Predictions of a model fitted to DFT (not first-principles results).

With ML-r2SCAN+rVV10 with HSE06 band edges, we obtain for the Pt(111)/LiTaO3(10−10) (lithium niobate structure) interface a Schottky barrier height for electrons of 2.26 eV.
With ML-HSE06 + spin-orbit coupling, we obtain for Al0.5625Ga0.4375As/In0.1875Ga0.8125Sb on Al0.0625Ga0.9375Sb(001) (remark: this method failed a lab check) a valence-band offset (Al0.5625Ga0.4375As minus In0.1875Ga0.8125Sb) of -0.63 eV.
Calculations on GeNb4O12 (I-4) with ML-r2SCAN meta-GGA yield an electronic dielectric permittivity εel (r2SCAN meta-GGA) of 5.21.
Calculations on CdGeTe2 (P3m1) with ML-r2SCAN+rVV10 yield an electron band mass of 0.270 m0.
Calculations on lanthanum-zirconium-selenium glass (86 at.% La, 7 at.% Zr and 7 at.% Se) with ML-r2SCAN+rVV10 (remark: a learned potential made the glass) yield a modulus of elasticity of 29.9 GPa.
With ML-r2SCAN+U and HSE06, we obtain for Mo2Si4O7(AsO4)4 (P-1) a static dielectric constant ε0 of 6.03.
Calculations on YSc(BO3)2 (R-3) with ML-r2SCAN meta-GGA yield a mean κ_lat at 300 K with no phonon–isotope scattering (r2SCAN phonon BTE) of 8.9 W/mK.
Calculations on indium-arsenic-sulfur glass (4 at.% In, 22 at.% As and 74 at.% S) with ML-r2SCAN+rVV10 (remark: a learned potential made the glass) yield a formation energy relative to the pure elements of -0.03 eV atom⁻¹.
With ML-r2SCAN with HSE06 band edges, we obtain for interstitial O in Ca12Si3O16(OH)4 (P42/n) (in the growth that favours it most) (remark: further charges may be stable) a formation energy for EF in the middle of the band gap of 1.04 eV.
Calculations on a neutral vacancy on the selenium sublattice in La2InSe (P6_3/mmc) (under selenium-rich conditions) with ML-r2SCAN+rVV10 yield a defect formation enthalpy ΔHf of 5.17 eV.
With ML-r2SCAN+rVV10, we obtain for Rb2NaLuI6 (Fm-3m) an effective mass of holes of 1.19 m0.
With ML-r2SCAN+rVV10 with HSE06 band edges, we obtain for a cubic ZrC(100) contact to orthorhombic SrSnO3(101), fit 2 (remark: this method failed a lab check) a Schottky barrier height for electrons of 0.35 eV.
Calculations on the (10-13) surface of AuZn3 (P63/mmc) with ML-r2SCAN meta-GGA yield a work function Φ of 4.46 eV.
With ML-r2SCAN+rVV10, we obtain for the Ti2CCl2/MoSSe monolayer (S side down) junction a work of separation without relaxation of 0.30 J/m2.
With ML-r2SCAN+rVV10 with HSE06 band edges, we obtain for the RuAl(110)/HfSe2 monolayer junction (remark: this method failed a lab check) a Schottky barrier height for electrons of 0.29 eV.
Calculations on RbBS3 (P2_1/c) with ML-r2SCAN meta-GGA yield an elastic shear modulus of 9.4 GPa.